Ca2PdScO6 in P21/c by ML-DFT (r2SCAN) → bulk modulus 161 GPa
ML ZrS2 supported on NbS2 by ML-r²SCAN+rVV10 → unrelaxed work of separation 0.26 J/m²
PaNpCa2Sr4O12 in P1 by ML-hybrid DFT (HSE06) → static dielectric constant 15.3
monolayer SnS on Zn(10-10) by ML-r²SCAN+rVV10 with HSE06 band edges (remark: this method failed a lab check) → electron barrier 0.94 eV
amorphous GaYSrZrOxNy (Ga:Y:Sr:Zr = 29:27:25:19, O:N = 93:7) by ML-r²SCAN+rVV10 (remark: a learned potential made the glass) → formation energy -3.04 eV/atom
amorphous Ga0.08Ge0.25Se0.67 by ML-r²SCAN+rVV10 (remark: a learned potential made the glass) → formation energy -0.26 eV/atom
calcium copper oxide (Ca2CuO3) in Immm by ML-DFT (r2SCAN) → mean linear thermal expansion at 300 K 12.4 ppm/K
cadmium telluride (CdTe3) in I4/mcm by ML-r²SCAN+rVV10 → formation energy -0.14 eV per atom